# A fitted model's guesses (not calculations)

compound  symmetry  system  functional  remark  result
La3ScAlZnRu7Au  P4mm  -  ML-r²SCAN  -  plasma frequency 3.70 eV
C2/m Ni3Sn4(001) on Fm-3m PbS(111)  -  -  ML-r2SCAN+rVV10  this method failed a lab check  work of separation 0.71 J/m²
TiSb in contact with CdSe(101̄0)  -  -  ML-r²SCAN  -  interface energy 0.15 J/m²
YZrAs  I4/mmm  -  ML-r2SCAN+rVV10  without LO-TO splitting  top optical phonon 234 cm-1
lanthanum indium oxide  P6₃/mmc  (101̄0) facet  ML-r²SCAN  -  ionization energy 5.42 eV
film of MoSi₂(001) on TaB₂(101̄1), coincidence cell 3  -  -  ML-r2SCAN+rVV10  this method failed a lab check  work of separation 2.84 J/m²
Hg₂P₂O₇·2H₂O  P1̄  Tm dopant on a Hg site (Tm_Hg)  ML-DD-RSH-CAM  further charges may be stable; 4f levels left out  transition level above valence band (+1/0) 4.71 eV
amorphous In35Mg25Zn20W20 oxide  -  -  ML-r2SCAN with HSE06's shift  a learned potential made the glass; this method failed a lab check  estimated Tauc gap 3.64 eV